Properties predicted by machine learning for known or invented materials (not simulated directly)

We ran ML-r2SCAN+rVV10 on KBa₄Bi₃O (I4/mcm) and found that its modulus of elasticity in shear is 17.0 GPa.
We ran ML-DFT (r2SCAN) on Ca₃Pd₂Zn₇ (R3̄m) and found that its modulus of elasticity in shear is 30.2 GPa.
We ran ML-DFT (r2SCAN) on Y2WC3 (C2/m) and found that its modulus of elasticity in shear is 127 GPa.
When Sc₂Ir₅GaB₂ (P4/mbm) is calculated with ML-DFT (r2SCAN), the modulus of elasticity in shear is 125 GPa.